Estimates for ideal, clean interfaces

[ML-r2SCAN+rVV10] P63/mcm Hf5Ge3(10-10) on Fd-3m Ge(100) (remark: this method failed a lab check: work of separation): interfacial work of separation = 2.57 J m⁻²
[ML-r2SCAN+rVV10] P-3m1 CaMg2Bi2(0001) on P63/mmc Na3P(0001): interfacial work of separation = 1.21 J m⁻²
[ML-r2SCAN+rVV10] P63/mmc La(0001) on P63/mcm Hf5Si3(10-10): interfacial work of separation = 2.75 J m⁻²
[ML-r2SCAN+rVV10] P-6m2 LiPd(10-10) on R-3m CuInO2(11-20) (remark: this method failed a lab check: work of separation): interfacial work of separation = 1.94 J m⁻²